ML-HSE06 on a learned potential's paths predicts that V_Ba migration in monoclinic Ba2CrNbSe6 [#12] (ion charge: 2, path: the easiest) has a barrier height for migration of 1.38 eV.

ML-DFT-r2SCAN gives an isolated Ge impurity in bcc Ta a dissolution energy from the elemental solute of -0.56 eV.

ML-r2SCAN+rVV10 gives RuAl(110) on BaO(001) (rock salt structure) (remark: this method failed a lab check) an ideal work of separation (W_sep) of 1.05 J m-2.

ML-r2SCAN+rVV10 with HSE06 band edges gives the tetragonal InGaAs2(100) [zincblende (110)]/γ-Bi2MoO6(100) interface, lattice match 2 a VBO (InGaAs2 − Bi2MoO6) of 2.66 eV.

ML-DFT-r2SCAN predicts that Bi3Mn on amorphous HfO2 (remark: a learned potential made the glass) has an unrelaxed work of adhesion of 0.21 J m-2.

ML-r2SCAN with hybrid band edges predicts that the BeCaO2/InGaAs2 insulator-semiconductor interface (remark: a learned potential made the glass; this method failed a lab check) has a CBO (BeCaO2 − InGaAs2) of 2.97 eV.

an ML model of a learned potential predicts that ScAlOxNy glass (Sc:Al = 68:32, O:N = 70:30) has a ρ_mass of 3.67 g cm⁻³.

ML-r2SCAN+rVV10 predicts that a dicalcium nitride contact to h-BN monolayer has a rigid work of separation of 0.42 J m-2.

ML-DFT-r2SCAN predicts that trigonal Sc6Ti3Zn4Ga2S6O40 [#147] has an effective mass of electrons of 12.0 m₀.

ML-DFT-HSE06 predicts that hexagonal Ba5Re3O15Cl [#185] has an estimated E_g of 4.21 eV.

ML-r2SCAN with HSE06's shift gives Si0.58Zr0.42O2 glass (remark: a learned potential made the glass; this method failed a lab check) an estimated Tauc gap energy E_T of 5.69 eV.

ML-r2SCAN+rVV10 with HSE06 band edges gives molybdenum(110) on fluorite-type strontium fluoride (111) an electron injection barrier of 2.86 eV.

ML-DFT-r2SCAN gives the (010) surface of HfSn2 [Cmcm] a WF of 4.13 eV.

ML-r2SCAN+rVV10 with HSE06 band edges predicts that hexagonal aluminum nitride (11-20) contacted by MAX-phase Ti2AlN(0001) (remark: this method failed a lab check) has an electron injection barrier of 2.18 eV.

ML-DFT-r2SCAN gives ZrFeSi2 [Immm] a ħω_p of 1.90 eV.

ML-r2SCAN+rVV10 gives cubic rubidium hydride (100) on cubic barium selenide (100) (remark: this method failed a lab check) a separation work of 0.34 J m-2.

ML-r2SCAN+rVV10 with HSE06 band edges predicts that rhombohedral cadmium cyanamide (01-12) contacted by cubic calcium(110) (remark: this method failed a lab check) has an electron injection barrier of 1.21 eV.

ML-r2SCAN+rVV10 predicts that tetragonal Rb2TcI5Br [#119] has an effective mass of electrons of 1.69 m₀.

ML-DFT-HSE06 predicts that interstitial O in Y2SbO5 [C2] (remark: further charges may be stable) has a transition level ε(+1/0) measured from the VBM of 0.74 eV.

ML-r2SCAN+rVV10 gives lead(111) on rock salt-type sodium fluoride (110) (remark: this method failed a lab check) an ideal work of separation (W_sep) of 0.34 J m-2.

ML-DFT-r2SCAN gives orthorhombic La2In3As5 [#36] an estimated E_g of 0.46 eV.

ML-DFT-HSE06 gives monoclinic K2PaNbN4 [#10] an estimated E_g of 2.01 eV.

ML-DFT-r2SCAN gives a neutral Co vacancy in Mn2Co2NiRhSn2 [P-4m2] (Co-rich) a formation energy of 0.35 eV.

ML-DFT-r2SCAN gives an isolated Al impurity in Au a dissolution energy from the elemental solute of -0.82 eV.